Calculated results with some random noise added

Within approximate HSE06, the nearest-neighbour pair of a vacancy on the O sublattice and substitutional C on the O site in monoclinic HfO2 is found to have an association energy for C_O(-2) + v_O(0) → C_O–v_O(-2) of 0.54 eV.